Surrogate-model predictions

## cubic ScAl<sub>3</sub>(100)/trigonal IrGe<sub>4</sub>(10-10) interface
ML-estimated r2SCAN+rVV10 results
work of separation: 2.28 J/m²

## cubic SrTl(110)/fluorite-type DyH<sub>2</sub>(110) interface
ML-estimated r2SCAN+rVV10 results
work of separation: 1.13 J/m²

## tetragonal CoSn<sub>2</sub>(101)/triclinic HfZrO<sub>4</sub>(101) [baddeleyite (-101)] interface
ML-estimated r2SCAN+rVV10 results
remark: this method failed a lab check: work of separation
work of separation: 0.68 J/m²

## hexagonal PbI<sub>2</sub>(0001)/cubic AlAs(111)A interface
ML-estimated r2SCAN+rVV10 results
work of separation: 0.26 J/m²

## P63/mmc MgMoN2(10-10) on C2/c BiO2(100)
ML-estimated r2SCAN+rVV10 results
work of separation: 2.2 J/m²

## hexagonal ZrB<sub>2</sub>(0001)/tetragonal CaHCl(001) interface
ML-estimated r2SCAN+rVV10 results
remark: this method failed a lab check: work of separation
work of separation: 0.52 J/m²

## grossite CaAl<sub>4</sub>O<sub>7</sub>(110)/CrVO4-type InVO<sub>4</sub>(011) interface
ML-estimated r2SCAN+rVV10 results
work of separation: 1.5 J/m²

## P63/mmc Re(10-10) on Fm-3m YB12(100)
ML-estimated r2SCAN+rVV10 results
work of separation: 5 J/m²